Estimates for ideal, clean interfaces

estimated r2SCAN+rVV10 run on Ti3AlC2(0001) on a Cu3Au(111) substrate finished: work of interfacial separation = 4.05 J m-2
estimated r2SCAN+rVV10 run on hexagonal C(0001) on an AlB2-type YSi2(10-11) substrate finished: work of interfacial separation = 0.22 J m-2
estimated r2SCAN+rVV10 run on LaMg2(100) on a NaLuS2(10-14) substrate (remark: this method failed a lab check: work of separation) finished: work of interfacial separation = 0.74 J m-2
estimated r2SCAN+rVV10 run on TaIrTe4(001) on an YGe3(010) substrate finished: work of interfacial separation = 1.41 J m-2
estimated r2SCAN+rVV10 run on R-3m Sb2Te3(0001) on R-3m RbSmO2(0001) finished: work of interfacial separation = 0.31 J m-2
estimated r2SCAN+rVV10 run on Zn(10-10) on a trigonal SiO2(10-11) substrate (remark: this method failed a lab check: work of separation) finished: work of interfacial separation = 1.58 J m-2
estimated r2SCAN+rVV10 run on Ni2Si(001) on a Nb3Ge(110) substrate finished: work of interfacial separation = 4.49 J m-2
estimated r2SCAN+rVV10 run on CuInO2(01-12) on a PbTe(110) substrate finished: work of interfacial separation = 0.62 J m-2
estimated r2SCAN+rVV10 run on BiAlO3(11-20) on a GdScO3(100) substrate finished: work of interfacial separation = 2.96 J m-2
estimated r2SCAN+rVV10 run on Sr3BiN(110) on a Te2O5(001) substrate finished: work of interfacial separation = 2.02 J m-2
estimated r2SCAN+rVV10 run on Ta2C(01−12) covered by Al(001) (remark: this method has passed no lab check, and failed one on pairs that react) finished: work of separation (WoS) = 3.3 J m-2
estimated r2SCAN+rVV10 run on RbTbS2(10-14) on a GdTaO4(001) substrate finished: work of interfacial separation = 0.75 J m-2
estimated r2SCAN+rVV10 run on Os(0001) on a Si2N2O(100) substrate (remark: this method failed a lab check: work of separation) finished: work of interfacial separation = 2.65 J m-2
estimated r2SCAN+rVV10 run on P-3m1 Sc2C(0001) on P213 RhSi(100) finished: work of interfacial separation = 3.49 J m-2
estimated r2SCAN+rVV10 run on Pnma GeSe(001) on Fm-3m KF(100) finished: work of interfacial separation = 0.21 J m-2
estimated r2SCAN+rVV10 run on CuAl2(110) on a Pd(111) substrate finished: work of interfacial separation = 4.75 J m-2
estimated r2SCAN+rVV10 run on ScAl3(100) on a ZnIn2Te4(001) substrate (remark: this method failed a lab check: work of separation) finished: work of interfacial separation = 1.2 J m-2
estimated r2SCAN+rVV10 run on Ca3BN3(110) on a SiO2(101) [P41212] substrate finished: work of interfacial separation = 2.88 J m-2
estimated r2SCAN+rVV10 run on ε-TaN-structured TaN(10−11) covered by K(110) (remark: this method has passed no lab check, and failed one on pairs that react) finished: work of separation (WoS) = 1.14 J m-2
estimated r2SCAN+rVV10 run on cubic TaN(100) on an Y5Ge3(10-10) substrate finished: work of interfacial separation = 2.3 J m-2
estimated r2SCAN+rVV10 run on CuSe2(010) on an Ag2F(01-11) substrate finished: work of interfacial separation = 0.85 J m-2
estimated r2SCAN+rVV10 run on LaZn5(0001) on a ScGe(010) substrate finished: work of interfacial separation = 2.01 J m-2
estimated r2SCAN+rVV10 run on ScRh3(100) on a NiB(010) substrate finished: work of interfacial separation = 3.89 J m-2
estimated r2SCAN+rVV10 run on TaIr3(100) on a LaMg2(100) substrate finished: work of interfacial separation = 3.9 J m-2
estimated r2SCAN+rVV10 run on MnGa(001) on a Ta3N5(001) substrate (remark: this method failed a lab check: work of separation) finished: work of interfacial separation = 2.97 J m-2
estimated r2SCAN+rVV10 run on P6/mmm YSi2(11-20) on Fd-3m MgCu2(110) finished: work of interfacial separation = 2.21 J m-2
estimated r2SCAN+rVV10 run on Im-3m Li(110) on R-3m SnSb2Te4(0001) (remark: this method failed a lab check: work of separation) finished: work of interfacial separation = 1.71 J m-2
estimated r2SCAN+rVV10 run on Ti4O5(100) on a Co2MnSn(100) substrate finished: work of interfacial separation = 3.61 J m-2
estimated r2SCAN+rVV10 run on P6/mmm MgB2(10-11) on I-4 Ni3P(100) finished: work of interfacial separation = 3 J m-2
estimated r2SCAN+rVV10 run on ZrTe(10-10) on a Ba2BiSbO6(11-20) substrate (remark: this method failed a lab check: work of separation) finished: work of interfacial separation = 0.43 J m-2
estimated r2SCAN+rVV10 run on V2AlC(0001) on a RbSmS2(10-14) substrate (remark: this method failed a lab check: work of separation) finished: work of interfacial separation = 1.97 J m-2
estimated r2SCAN+rVV10 run on VB2(10-12) on a TiAlN2(001) [rock salt (100)] substrate finished: work of interfacial separation = 4.18 J m-2